1. amorphous Ni29As37Te34: ML-r2SCAN with HSE06's shift (remark: a learned potential made the glass; this method failed a lab check) predicted Tauc bandgap E_g 1.2 eV
2. KBaHgSb (space group P4/nmm), Te(Sb): ML-HSE06 (remark: further charges may be stable) (0/+) donor level above the valence band 1.0 eV